Output of a DFT surrogate for materials that may not exist

The neutral O vacancy (VO) in LaSnO(AsO4) (P-1, #2) (O-rich) was studied in ML-DFT (r2SCAN), where its energy of formation equals 2.65 eV.

Ag2BeSiS4 (I-4, #82) was studied in ML-DFT (r2SCAN), where its static dielectric constant κ equals 8.3.

Within ML-r²SCAN+rVV10 with HSE06 band edges, the β-BaO2H2(10-1)/cubic holmium oxide (100) heterojunction (remark: 4f levels left out) is found to have a ΔEv (BaO2H2 relative to Ho2O3) of -0.36 eV.

Within ML-DFT (r2SCAN), Si5Sn4Ge6 (R3, #146) (at 300 K) is found to have an isotope-pure lattice thermal conductivity (LTC) of 20.2 W/m·K.

amorphous Hf62Zr30Al8 oxide was studied in ML-DFT (r2SCAN) (remark: a learned potential made the glass), where its DC dielectric constant equals 19.9.

Within ML-r²SCAN with HSE06 band edges, interstitial Mn in C12H14CdN4O7S (Cc) (in the growth that favours it most) (remark: further charges may be stable) is found to have a formation energy (EF = Eg/2) of 2.62 eV.

cubic ruthenium aluminide (100)/rhombohedral germanium telluride (11-20) was studied in ML-r²SCAN+rVV10 with HSE06 band edges (remark: this method failed a lab check), where its Ec − EF at the interface equals 0.54 eV.

Zn3Ag5In (P6_3/mcm, #193) was studied in ML-DFT (r2SCAN), where its Drude plasma frequency equals 6.83 eV.

a MgIn/6H-SiC(000-1) Schottky contact was studied in ML-r²SCAN with HSE06 band edges (remark: this method failed a lab check), where its Ec − EF at the interface equals 1.69 eV.

Within ML-DFT (r2SCAN), one carbon and one cadmium atom with their lattice sites swapped in V16Cd8C11 (R-3m, #166) (charge: 0) is found to have a formation energy of a close antisite pair of 3.19 eV.

O replacing As (OAs) in MgBi2As6Se13 (C2/m, #12) (in the growth that favours it most) was studied in ML-r²SCAN+rVV10 with HSE06 band edges (remark: further charges may be stable), where its formation energy (EF = Eg/2) equals 1.23 eV.

Within ML-DFT (r2SCAN), the neutral W vacancy (VW) in W2FeB2 (P4/mbm, #127) (W-rich) is found to have an energy of formation of 2.35 eV.

The (0001) face of Ca4Ge2RuAu (P-3m1, #164) was studied in ML-DFT (r2SCAN), where its vacuum work function equals 2.52 eV.

Within ML-DFT (r2SCAN), Ba3PtSi3 (C2/m) is found to have a ΔEf of -0.64 eV atom⁻¹.

The (201) face of SrAlBi2 (Pa-3, #205) was studied in ML-r²SCAN+rVV10, where its surface energy σ equals 0.51 J/m^2.

Cl replacing O (ClO) in Rh2O3 (Pbcn, #60) (in the growth that favours it most) was studied in ML-r²SCAN with HSE06 band edges (remark: further charges may be stable), where its formation energy (EF = Eg/2) equals 2.49 eV.